Surrogate-model predictions.

ML-r2SCAN+rVV10 gives CeHS2 (P63/mmc) a hole effective mass m_p* of 21.2 m0.
ML-r2SCAN predicts that Rb2ZnZr2F12·6H2O (P21/c) has a hole effective mass m_p* of 26.4 m0.